formula & space group & method & formation energy per atom [eV atom⁻¹] \\
\hline
Ni2GeSe3 & P-3m1 & ML-r2SCAN+rVV10 & -0.26 \\
Sr4As2Te & I-42d & ML-r²SCAN & -1.58 \\
CrTaCsO6 & C2 & ML-r²SCAN & -2.44 \\
YMg5Zn10 & P-3 & ML-r²SCAN & -0.15 \\